{"formula": "FeCo2Sn4", "sg": "C2/m", "xc": "ML-r2SCAN", "⟨ε2^inter⟩ (800–2500 nm)": 32.0}
{"formula": "Mg3Cr2", "sg": "Immm", "xc": "ML-r2SCAN", "⟨ε2^inter⟩ (800–2500 nm)": 35.9}
{"formula": "HfCoPtAg", "sg": "F-43m", "xc": "ML-r2SCAN", "⟨ε2^inter⟩ (800–2500 nm)": 36.9}
{"formula": "YAu6La6", "sg": "P6/mmm", "xc": "ML-r2SCAN", "⟨ε2^inter⟩ (800–2500 nm)": 45.3}